# Estimates from a network trained on simulations for possibly hypothetical materials

Tc4GeSi [P4/mmm] by ML-r2SCAN → largest frequency gap in the phonon band structure 8 1/cm
Ag2CdGeTe4 [Pmn21, #31] by ML-r2SCAN → largest frequency gap in the phonon band structure 31 1/cm
ordered Sr0.5Ca0.5InBiO4 [P4122, #91] by ML-r2SCAN → largest frequency gap in the phonon band structure 9 1/cm
ordered Na0.5Li0.5VMoO6 [R3, #146] by ML-r2SCAN → largest frequency gap in the phonon band structure 122 1/cm
B3MgO7Y [Cmme, #67] by ML-r2SCAN → largest frequency gap in the phonon band structure 6 1/cm
CsNaIn2Te4 [P4/mcc] by ML-r2SCAN+rVV10 → largest frequency gap in the phonon band structure 11 1/cm
Ba3LaMn2O12W2 [P2/c, #13] by ML-r2SCAN+U → largest frequency gap in the phonon band structure 40 1/cm
Ba5Li3TaBN7 [P63mc] by ML-r2SCAN → largest frequency gap in the phonon band structure 366 1/cm
As2Ba3O9Zn [P63/mmc, #194] by ML-r2SCAN → largest frequency gap in the phonon band structure 90 1/cm
Fe2Bi [P4/nmm] by ML-r2SCAN → largest frequency gap in the phonon band structure 10 1/cm
Hf2Ni2O7Ra [Pm, #6] by ML-r2SCAN → largest frequency gap in the phonon band structure 13 1/cm
AuIn2Ti [P6/mmm, #191] by ML-r2SCAN → largest frequency gap in the phonon band structure 13 1/cm
Na3O6SbZn2 [C2/m, #12] by ML-r2SCAN → largest frequency gap in the phonon band structure 6 1/cm
CrHg2O5 [C2/m, #12] by ML-r2SCAN → largest frequency gap in the phonon band structure 295 1/cm
Au3Bi2Fe3S12 [C2/m, #12] by ML-r2SCAN → largest frequency gap in the phonon band structure 15 1/cm
Hf6PdPt2 [Pmc21] by ML-r2SCAN → largest frequency gap in the phonon band structure 1 1/cm
AgCuPS4 [I-4, #82] by ML-r2SCAN+rVV10 → largest frequency gap in the phonon band structure 109 1/cm
Ca3F10Rb4 [I4/mmm, #139] by ML-r2SCAN → largest frequency gap in the phonon band structure 38 1/cm
Mg5S8SeTe2Zn6 [P-1, #2] by ML-r2SCAN → largest frequency gap in the phonon band structure 9 1/cm
AlHf4Mo3 [P63/mmc] by ML-r2SCAN → largest frequency gap in the phonon band structure 25 1/cm
FrGeH2N2 [Cm] by ML-r2SCAN+rVV10 → largest frequency gap in the phonon band structure 2047 1/cm
La4OPdSe6 [P63mc, #186] by ML-r2SCAN → largest frequency gap in the phonon band structure 87 1/cm
CsErTe3Zn [Cmcm, #63] by ML-r2SCAN+rVV10 → largest frequency gap in the phonon band structure 3 1/cm
MgGa16Hg3Sb16Se4 [Cmmm] by ML-r2SCAN+rVV10 → largest frequency gap in the phonon band structure 8 1/cm